Estimates, from a fitted model

For each compound: ML-estimated volume per atom [Å³]; ML-estimated energy of formation [eV/atom]; ML-estimated shear modulus G [GPa]; ML-estimated Young's modulus E [GPa]
Mn$_{2}$PrB (space group P6$_{2}$22) is 15.6 -0.27 48.5 125
CuCs4S4F3 is 28 -1.7 9.2 24.0
Ba$_{3}$Na$_{0.4}$Ag$_{0.6}$Eu$_{3}$Si$_{6}$O$_{20}$ is 14.3 -3.2 41.7 110
YLi$_{3}$Sb$_{2}$ is 21 -0.9 34.4 79
Bi$_{4}$Ti$_{3}$Na$_{2}$O$_{12}$ is 13.3 -2.2 43.1 109
Ta$_{0.9}$Te$_{0.1}$Br$_{4}$ is 31 -1.0 6.7 17.3
Pr$_{3}$Ge$_{6}$N$_{11}$ is 13.7 -0.70 78 196
O13Sb3Si2Y9 is 16.2 -3.2 52 132
Si$_{2}$TbW (space group Pnma) is 17.4 -0.60 84 211
TmOs2Sn2 is 20.0 -0.28 53 140
Na$_{0.2}$Li$_{0.8}$Cl is 18.4 -2.1 18.8 45.5
Rb$_{42}$Al$_{3}$Mn$_{6}$NaS$_{2}$O$_{38}$ is 22 -1.8 12.3 32.6
CoBe$_{2}$Br$_{20}$N$_{2}$O$_{6}$F$_{8}$ is 24 -0.73 5.7 14.6
Cs$_{2}$H$_{14}$PdGa$_{6}$O$_{6}$ is 14.1 -0.9 10.7 27.3
Sr4As4Ge is 29 -1.1 25.1 62
PbMo$_{0.7}$Cr$_{0.3}$O$_{4}$ is 14.9 -1.7 21.2 55